Machine-learning estimates, not calculations

crystal  theory  remark  ideal work of separation [J/m^2]
tetragonal GeO$_{2}$ (110)/delafossite CuCrO$_{2}$ (1$\bar{1}$02)  ML-estimated r2SCAN+rVV10  -  2.17
AuCu3-type TmIn$_{3}$ (110)/cubic BP (110)  ML-estimated r2SCAN+rVV10  this method failed a lab check: work of separation  2.14
tetragonal CoSn$_{2}$ (110)/orthorhombic PbCl$_{2}$ (001)  ML-estimated r2SCAN+rVV10  this method failed a lab check: work of separation  0.39
A15 Cr$_{3}$Si (110)/cubic KHgF$_{3}$ (110)  ML-estimated r2SCAN+rVV10  this method failed a lab check: work of separation  3.65
hexagonal Zr$_{5}$Si$_{3}$ (10$\bar{1}$1)/tetragonal CuAl$_{2}$ (101)  ML-estimated r2SCAN+rVV10  -  3.56
body-centered tetragonal In (110)/tetragonal RbAlF$_{4}$ (001)  ML-estimated r2SCAN+rVV10  this method failed a lab check: work of separation  0.16
B2 TiRe (110)/cubic SrHg (110)  ML-estimated r2SCAN+rVV10  -  2.34
cubic Li$_{2}$AgSb (100)/cubic SnTe (100)  ML-estimated r2SCAN+rVV10  -  1.01